ML-r2SCAN+rVV10 with HSE06 band edges predicts that tetragonal Ti5Te4(110) on top of cubic SrS(100) (remark: this method failed a lab check) has an electron Schottky barrier of 1.0 eV.
ML-HSE06, on the structure from r2SCAN+U gives Mg2ZnGe2Ta2O12 (Pnnn) an ε_inf of 3.7.
ML-r2SCAN with hybrid band edges predicts that the interface between Ba0.6Zr0.4O1.2N0.13 and GaSb (remark: a learned potential made the glass; this method failed a lab check) has a conduction band offset (barrier for electrons) of 1.8 eV.
ML-r2SCAN meta-GGA predicts that NaCaLuH6 (P-6) (remark: without LO-TO splitting) has a highest-frequency Γ mode without LO–TO splitting of 1391 cm-1.
ML-r2SCAN+rVV10 with HSE06 band edges gives the PtTe/monolayer MoSe2 contact (remark: this method failed a lab check) an electron Schottky barrier of 1.0 eV.
ML-r2SCAN+rVV10 with HSE06 band edges predicts that B2 TbMg(110) on top of cubic PbS(100) (remark: this method failed a lab check; 4f levels left out) has an electron Schottky barrier of 0.0 eV.
ML-r2SCAN meta-GGA gives Fe2Co2NiIrGa2 (P-4m2) a Drude plasma frequency of 5.3 eV.
ML-r2SCAN+rVV10 predicts that the Ti2CCl2/monolayer GaTe contact has an unrelaxed W_sep of 0.2 J m⁻².
ML-r2SCAN meta-GGA gives Ag8Sr8O27 (R3m) an estimated band gap of 0.0 eV.
ML-GGA-PBEsol gives the NiInTiS3(101) surface (P21/m) a surface energy per unit area of 0.3 J m⁻².
ML-r2SCAN meta-GGA predicts that Na3Y2PuS6 (C2/m) has an estimated band gap of 0.9 eV.
ML-r2SCAN+rVV10 predicts that a-SiB0.368C0.526N0.737 (density 2.865 g/cm³) (remark: a learned potential made the glass) has a formation energy per atom of -0.4 eV per atom.